Estimates for ideal, clean interfaces

[ML-estimated r2SCAN+rVV10] Y(0001) on Si-ended W5Si3(110) (W5Si3 structure) (remark: this method has passed no lab check, and failed one on pairs that react): W_sep = 3.09 J/m²
[ML-estimated r2SCAN+rVV10] P-31c Ti6O(0001) on R-3 CaPdF6(01-12) (remark: this method failed a lab check: work of separation): W_sep = 7.79 J/m²
[ML-estimated r2SCAN+rVV10] hexagonal Mn₅Ge₃(101̄0)/pyrochlore Bi₂Ir₂O₇(100): W_sep = 2.15 J/m²
[ML-estimated r2SCAN+rVV10] antiperovskite Ti₃AlN(100)/cubic C(100) (remark: this method failed a lab check: work of separation): W_sep = 5.47 J/m²
[ML-estimated r2SCAN+rVV10] rhombohedral Sb(011̄5)/SiO₂(101) (I4̄2d) (remark: this method failed a lab check: work of separation): W_sep = 1.13 J/m²
[ML-estimated r2SCAN+rVV10] Rh(111) in contact with baddeleyite-type ZrO₂(111) (remark: this method failed a lab check: a work of adhesion's change between two substrates): W_sep = 1.43 J/m²
[ML-estimated r2SCAN+rVV10] cubic CsPbF₃(100)/α-AlAsO₄(101̄2): W_sep = 1.2 J/m²
[ML-estimated r2SCAN+rVV10] Ni(111) in contact with Al-terminated Nb₂AlC(0001) (remark: this method has passed no lab check, and failed one on pairs that react): W_sep = 4.54 J/m²
[ML-estimated r2SCAN+rVV10] Fm-3m Pb(100) on Fm-3m Co2MnSi(111): W_sep = 2.46 J/m²
[ML-estimated r2SCAN+rVV10] hexagonal Ru₇B₃(101̄0)/tetragonal NbPd₃(001): W_sep = 4.97 J/m²
[ML-estimated r2SCAN+rVV10] tetragonal Cr₅B₃(112)/trigonal IrGe₄(101̄0): W_sep = 4.08 J/m²
[ML-estimated r2SCAN+rVV10] I41/amd Mo2N(001) on P-3m1 La2O2Se(0001) (remark: this method failed a lab check: work of separation): W_sep = 1.27 J/m²
[ML-estimated r2SCAN+rVV10] trigonal Hf₂N₂S(011̄1)/tetragonal BaWO₄(101): W_sep = 0.77 J/m²
[ML-estimated r2SCAN+rVV10] orthorhombic BaAg₂(112)/cubic Dy₂O₃(110) (remark: this method failed a lab check: work of separation): W_sep = 1.17 J/m²
[ML-estimated r2SCAN+rVV10] hexagonal Ni₃N(101̄1)/tetragonal Ta₂Se(001): W_sep = 1.76 J/m²
[ML-estimated r2SCAN+rVV10] cubic BeS(100)/Ruddlesden-Popper Ba₂ZrS₄(001): W_sep = 1.31 J/m²